Surrogate-model predictions

## I4/mcm CoSn2(110) on P63/mmc K3Bi(0001)
estimated r²SCAN+rVV10 results
remark: this method failed a lab check: work of separation
work of separation W_sep: 0.86 J/m^2

## tetragonal Sr2Nb5O9(001) with a MAX-phase Zr2InN(0001) overlayer
estimated r²SCAN+rVV10 results
work of separation W_sep: 2.62 J/m^2

## Zn(0001) on a Cu2O(111) substrate
estimated r²SCAN+rVV10 results
remark: this method failed a lab check: a work of adhesion's change between two substrates
work of separation W_sep: 1.3 J/m^2

## tetragonal YB4(001) with a hexagonal YB2(10-11) overlayer
estimated r²SCAN+rVV10 results
work of separation W_sep: 4.09 J/m^2

## hexagonal SrIn2P2(0001) with a fcc Cu(111) overlayer
estimated r²SCAN+rVV10 results
remark: this method failed a lab check: work of separation
work of separation W_sep: 2.3 J/m^2

## tetragonal Hf5Te4(110) with a hexagonal WC(10-10) overlayer
estimated r²SCAN+rVV10 results
work of separation W_sep: 2.19 J/m^2

## cubic V3Sn(111) with a Td-WTe2(001) overlayer
estimated r²SCAN+rVV10 results
work of separation W_sep: 1.85 J/m^2

## body-centered tetragonal In(001) with a rock-salt TbTe(100) overlayer
estimated r²SCAN+rVV10 results
work of separation W_sep: 0.79 J/m^2

## P-3m1 MgBe2N2(10-11) on Immm LiC(011)
estimated r²SCAN+rVV10 results
work of separation W_sep: 0.67 J/m^2

## Ir(001) on a brookite-type TiO2(001) substrate
estimated r²SCAN+rVV10 results
remark: this method failed a lab check: a work of adhesion's change between two substrates
work of separation W_sep: 1.41 J/m^2

## tetragonal Ta5Si3(211) with a fcc Cu(100) overlayer
estimated r²SCAN+rVV10 results
work of separation W_sep: 3.64 J/m^2

## P63/mmc C(0001) on Pnma SrCaSn(001)
estimated r²SCAN+rVV10 results
remark: this method failed a lab check: work of separation
work of separation W_sep: 0.57 J/m^2

## cubic CsHgF3(100) with a hexagonal Re(0001) overlayer
estimated r²SCAN+rVV10 results
remark: this method failed a lab check: work of separation
work of separation W_sep: 2.14 J/m^2

## tetragonal PrOI(001) with a cubic SiC2N4(100) overlayer
estimated r²SCAN+rVV10 results
work of separation W_sep: 0.32 J/m^2

## orthorhombic IrGe(101) with a C15 LuIr2(111) overlayer
estimated r²SCAN+rVV10 results
work of separation W_sep: 3.69 J/m^2

## spinel Co3O4(110) with a rhombohedral BaTiO3(11-20) overlayer
estimated r²SCAN+rVV10 results
work of separation W_sep: 2.42 J/m^2

## Pnma PdGe(011) on Fm-3m CaTe(100)
estimated r²SCAN+rVV10 results
remark: this method failed a lab check: work of separation
work of separation W_sep: 0.64 J/m^2

## cubic Rb2TeCl6(100) with a tetragonal VNi3(001) overlayer
estimated r²SCAN+rVV10 results
remark: this method failed a lab check: work of separation
work of separation W_sep: 0.54 J/m^2

## kesterite Cu2ZnSnS4(100) with a rhombohedral NdAlO3(01-12) overlayer
estimated r²SCAN+rVV10 results
work of separation W_sep: 1.12 J/m^2

## CuZn(110) on Ti2N(110) (anti-rutile structure)
estimated r²SCAN+rVV10 results
remark: this method has passed no lab check, and failed one on pairs that react
work of separation W_sep: 2.89 J/m^2

## tetragonal GeO2(110) with a tetragonal NbAs(103) overlayer
estimated r²SCAN+rVV10 results
remark: this method failed a lab check: work of separation
work of separation W_sep: 0.61 J/m^2

## hexagonal NbAu2(11-20) with a cubic SrMg(100) overlayer
estimated r²SCAN+rVV10 results
work of separation W_sep: 2.77 J/m^2

## P63/mmc Tc(10-11) on Fm-3m Al(111)
estimated r²SCAN+rVV10 results
work of separation W_sep: 4.74 J/m^2

## orthorhombic SrBi2Ta2O9(100) with a cubic KNiF3(100) overlayer
estimated r²SCAN+rVV10 results
work of separation W_sep: 1.15 J/m^2

## I41/amd YPO4(100) on I41/amd LuPO4(100)
estimated r²SCAN+rVV10 results
work of separation W_sep: 1.93 J/m^2

## orthorhombic RuSb2(101) with an orthorhombic ZrPtGe(001) overlayer
estimated r²SCAN+rVV10 results
remark: this method failed a lab check: work of separation
work of separation W_sep: 2.24 J/m^2

## antifluorite K2S(111) with an orthorhombic Cu2SnTe3(010) overlayer
estimated r²SCAN+rVV10 results
remark: this method failed a lab check: work of separation
work of separation W_sep: 0.33 J/m^2

## P63/mmc Ru(10-11) on Pm-3m YMg(110)
estimated r²SCAN+rVV10 results
work of separation W_sep: 3.66 J/m^2

## P63/mmc Nb2AlC(10-10) on P42/mnm MgF2(100)
estimated r²SCAN+rVV10 results
remark: this method failed a lab check: work of separation
work of separation W_sep: 0.65 J/m^2

## Pnma Sb2S3(100) on Pmmn CrSBr(001)
estimated r²SCAN+rVV10 results
work of separation W_sep: 0.17 J/m^2

## zinc-blende ZnTe(100) with a hexagonal V2AlC(0001) overlayer
estimated r²SCAN+rVV10 results
remark: this method failed a lab check: work of separation
work of separation W_sep: 2.21 J/m^2

## P42/mnm TaO2(110) on R-3m CaCN2(01-12)
estimated r²SCAN+rVV10 results
remark: this method failed a lab check: work of separation
work of separation W_sep: 1.2 J/m^2